All values below are estimates from a machine-learned model of what the named method would give, not calculations or measurements. Some random noise has been added.

At the ML-HSE06 level, the pairwise binding energy for Ge at a site normally held by Zn next to a vacancy on the O sublattice in InGaZnO4 (P2/m) (remark: all defects neutral) is about 0.50 eV.
For reference, the ML-HSE06 pair binding energy for As on the W sublattice adjacent to the Na adatom in monolayer WSe2 (remark: all defects neutral) is 2.4 eV.
The predicted defect binding energy (pair and separate parts all uncharged, positive means bound) for the 1NN complex of Si on the Ge sublattice with one vanadium atom in an interstitial position in quartz-type GeO2, using ML-HSE06, is 0.75 eV.
For a system consisting of the Hf_i defect as a nearest neighbour of an interstitial F atom in Sc2O3 (Ia-3), the ML-HSE06 pair binding energy (energy of the isolated neutral defects minus that of the neutral pair) is 5.48 eV.
Estimated pair dissociation energy (energy needed to split the neutral pair into isolated neutral defects) for a single Mn interstitial immediately neighbouring Te at a site normally held by As in zinc-blende BAs (ML-HSE06): 0.3 eV.
The ML-HSE06 pairwise binding energy for the Zr interstitial in the first coordination shell of the Fe_i defect in anatase TiO2 (remark: all defects neutral) is -0.4 eV.
For the pairing energy (isolated neutral defects minus neutral pair, positive if bound) for an extra Al atom on the monolayer adjacent to a single Pd adatom in monolayer MoSe2, the ML-HSE06 value is 1.87 eV.
According to ML-HSE06, the pair binding strength (energy by which the neutral pair lies below its separate neutral constituents) for substitutional S on the As site and a single Ga vacancy on neighbouring sites in InGaAs2 (P-4m2) equals 1.62 eV.
ML-HSE06 puts the binding energy (cost of moving the two defects far apart, all species neutral) for substitutional N on the C site and an interstitial Nb atom in adjacent positions in the diamond lattice at 5.18 eV.
Q: What is the ML-HSE06 neutral complex binding energy for a complex of the Si_Te substitutional defect and an extra O atom between lattice sites at nearest-neighbour separation in zinc-blende ZnTe? A: 2.64 eV.
The ML-HSE06 data give the binding energy (separated minus paired, all defects neutral) for a defect pair in GaP with one Au atom in an interstitial position next to substitutional Fe on the Ga site as about 0.92 eV.
For a system consisting of the Na_i defect immediately neighbouring the V_Sb defect in GaSb (F-43m), the ML-HSE06 association energy (energy released on pairing, with all species neutral) is about 1.0 eV.
The entry for interstitial Ag in the first coordination shell of a single vanadium interstitial in AlN (P63mc) records the ML-HSE06 pair binding strength (energy by which the neutral pair lies below its separate neutral constituents) as 0.7 eV.
Note on the Nb_Ca substitutional defect and B at an interstitial site in adjacent positions in the fluorite CaF2 lattice: pairing energy (isolated neutral defects minus neutral pair, positive if bound) with ML-HSE06 is 1.5 eV.
Note that the ML-HSE06 neutral-state binding energy for one Pd atom in an interstitial position adjacent to one Na atom in place of a host Hf atom in polar orthorhombic HfO2 is 5.95 eV.
Within ML-HSE06, the neutral-state binding energy for the nearest-neighbour pair of a single F atom replacing O and an extra C atom between lattice sites in Hf0.5Zr0.5O2 in hafnia's polar orthorhombic form, with Hf and Zr in alternate (001) planes comes to 1.94 eV.
The ML-HSE06 prediction for the defect-pair binding energy of monolayer MoSe2 with one Fe atom adsorbed on the sheet sitting right next to an added Au atom on top of the layer (remark: all defects neutral) is 1.60 eV.
ML-HSE06 | the nearest-neighbour pair of the Pd_i defect and S on the O sublattice in α-quartz SiO2 | pairing energy (isolated neutral defects minus neutral pair, positive if bound) | 0.73 eV
